Machine-learning estimates, not calculations

orthorhombic SiSe2(110)/defect chalcopyrite ZnIn2Se4(001) interface by estimated r2SCAN+rVV10 → work of separation 0.21 J/m²
hexagonal CuS(0001)/tetragonal MgH2(110) interface by estimated r2SCAN+rVV10 (remark: this method failed a lab check: work of separation) → work of separation 0.9 J/m²
trigonal SiTe2(0001)/hexagonal WSe2(0001) interface by estimated r2SCAN+rVV10 (remark: this method failed a lab check: work of separation) → work of separation 0.27 J/m²
I4/m Ta4N5(001) on P63/mmc Be(10-10) by estimated r2SCAN+rVV10 → work of separation 3.14 J/m²
P4/mbm V3B2(100) on Fd-3m Fe3O4(100) by estimated r2SCAN+rVV10 → work of separation 4.28 J/m²
cubic V3Si(100)/C15 ScNi2(100) interface by estimated r2SCAN+rVV10 → work of separation 4.82 J/m²
Pnma Pt2Ge3(001) on Pnma IrGe(001) by estimated r2SCAN+rVV10 → work of separation 3.24 J/m²
P63/mmc Lu(0001) on Pm-3m LiTl(100) by estimated r2SCAN+rVV10 → work of separation 2.1 J/m²
I4/mmm VNi3(001) on I4/mcm Mo2B(001) by estimated r2SCAN+rVV10 → work of separation 5.95 J/m²
I4/mmm In(110) on I4/m Ta4N5(001) by estimated r2SCAN+rVV10 → work of separation 1.28 J/m²
Mo(110)/lithium niobate-structured LiTaO3(10−10) stack by estimated r2SCAN+rVV10 (remark: this method failed a lab check: a work of adhesion's change between two substrates) → work of separation 1.74 J/m²
I4/mmm WSi2(110) on R-3m NiCl2(0001) by estimated r2SCAN+rVV10 (remark: this method failed a lab check: work of separation) → work of separation 0.39 J/m²
C40 NbGe2(0001)/β′-TaRu(110) interface by estimated r2SCAN+rVV10 → work of separation 4.23 J/m²
P21/c Ca3WO6(10-1) on Pm-3m CsPbF3(110) by estimated r2SCAN+rVV10 → work of separation 0.97 J/m²
orthorhombic RuAs2(010)/orthorhombic LaAsTe(001) interface by estimated r2SCAN+rVV10 → work of separation 0.97 J/m²
Ag(111) on Re-ended ReB2(0001) (rhenium diboride structure) by estimated r2SCAN+rVV10 (remark: this method has passed no lab check, and failed one on pairs that react) → work of separation 2.98 J/m²